These calculated values have been blurred a little, so none is exact

We ran approximate r2SCAN on the -1 state of interstitial As in LaAlO3 (rhombohedral) (remark: r2SCAN's barrier changed by -0.35 eV from the smaller supercell to the larger, so it may not be converged in the cell's size) and found that its migration enthalpy (in all three dimensions) is 0.68 eV.
We ran approximate r2SCAN on the 0 state of Ge_i in bulk hexagonal BN (unpaired electrons: 2) and found that its migration barrier (within the (0 0 1) plane) is 0.08 eV.
When interstitial P in charge state -1 in GeO2 (α-quartz) is calculated with approximate r2SCAN (remark: In r2SCAN a form with the displaced host atom further from the guest, or the host further rearranged, lies up to 0.3 eV below the lowest compact form), the migration barrier (in all three dimensions) is 1.58 eV.
We ran approximate r2SCAN on the +5 state of Sb_i in Y3Al5O12 (Ia-3d) (garnet) (remark: In r2SCAN a form with the displaced host atom further from the guest, or the host further rearranged, lies up to 0.6 eV below the lowest compact form) and found that its migration energy (in all three dimensions) is 2 eV.
When vanadium interstitial migration in hexagonal zinc monoxide (ZnO) (P6$_{3}$mc, #186) (wurtzite, 3+ charge state, unpaired electrons: 2) is calculated with approximate r2SCAN (remark: In r2SCAN a form with the displaced host atom further from the guest, or the host further rearranged, lies up to 0.3 eV below the lowest compact form), the migration barrier (in all three dimensions) is 1.46 eV.
When interstitially diffusing Sn carrying total charge +2 in silicon is calculated with approximate HSE06, the migration energy (in all three dimensions) is 1.12 eV.
We ran approximate r2SCAN on Ti interstitial [+4] in Y2O3 (bixbyite) (remark: r2SCAN's barrier changed by -0.51 eV from the smaller supercell to the larger, so it may not be converged in the cell's size) and found that its migration barrier (in all three dimensions) is 2.25 eV.
We ran approximate r2SCAN on interstitial Mg atoms in charge state +2 in ZnS (F-43m) (zinc-blende) and found that its activation energy for migration (in all three dimensions) is 0.77 eV.
When interstitially diffusing Al with charge +1 in zinc-blende CdTe is calculated with approximate HSE06, the migration barrier (in all three dimensions) is 1.04 eV.
When interstitial Ar in the 0 charge state in orthorhombic YF3 is calculated with approximate r2SCAN (remark: In r2SCAN another form that isn't compact lies up to 0.2 eV below the one that the barrier counts from), the migration barrier (along [0 1 0]) is 0.43 eV.
We ran approximate HSE06 on the -1 state of B_int in C (diamond-cubic, unpaired electrons: 2) and found that its rate-limiting migration barrier (in all three dimensions) is 4.28 eV.
When interstitial P in charge state +5 in hafnon, HfSiO4 is calculated with approximate r2SCAN (remark: r2SCAN's barrier changed by -0.31 eV from the smaller supercell to the larger, so it may not be converged in the cell's size; In r2SCAN a form with the displaced host atom further from the guest, or the host further rearranged, lies up to 0.6 eV below the lowest compact form), the migration enthalpy (along [0 0 1]) is 1.17 eV.
We ran approximate r2SCAN on the interstitial Hf atom carrying total charge +4 in SiC (F-43m) (3C) and found that its energy barrier for diffusion (excluding formation) (in all three dimensions) is 2.64 eV.
When hydrogen migration by the interstitial mechanism in SiO2 (P3221) (α-quartz, charge +1) is calculated with approximate r2SCAN, the activation energy for migration (along [0 0 1]) is 0.09 eV.
We ran approximate HSE06 on As migration by the vacancy mechanism in GaN (P63mc) (wurtzite, on N's site, paired with a vacancy of N, charge +1) and found that its hopping barrier for long-range diffusion (in all three dimensions) is 3.83 eV.
When Fe on Y moving with a neighbouring V_Y [-3] in rhombohedral YOF (unpaired electrons: 5) is calculated with approximate HSE06, the hopping barrier for long-range diffusion (within the (0 0 1) plane) is 3.17 eV.
We ran approximate r2SCAN on Fe_Al–V_Al pair carrying total charge -3 in Al2O3 (C2/m) (θ-phase, unpaired electrons: 5) and found that its migration enthalpy (along [0 1 0]) is 2.65 eV.
We ran approximate r2SCAN on Ru in interstitial configuration in charge state +4 in In2O3 (bixbyite, unpaired electrons: 2) (remark: The lowest form's or the saddle's largest moves, in the smaller cell and then in HSE06, add up to over 0.8 Å, so HSE06's value is less sure) and found that its migration barrier (in all three dimensions) is 1.57 eV.
We ran approximate r2SCAN on vacancy-mediated Zn_Al (V_Al partner) [-4] in zinc-blende AlAs (remark: The guest and the vacancy have formal charges of one sign, so they may repel, and be kept together only by the definition) and found that its migration barrier (in all three dimensions) is 1.9 eV.
We ran approximate r2SCAN on vacancy-mediated Cl_Te (V_Te partner), q = +1 in zinc-blende ZnTe and found that its diffusion barrier (in all three dimensions) is 2.47 eV.
We ran approximate r2SCAN on migration of interstitial Be in Ge (Fd-3m) (diamond-cubic, charge +2) and found that its hopping barrier for long-range diffusion (in all three dimensions) is 0.35 eV.
When interstitial Ga atoms with charge +1 in WSe2 (bulk 2H) is calculated with approximate HSE06 (remark: r2SCAN's barrier changed by -0.13 eV from the smaller supercell to the larger, so it may not be converged in the cell's size), the diffusion barrier (within the (0 0 1) plane) is 1.36 eV.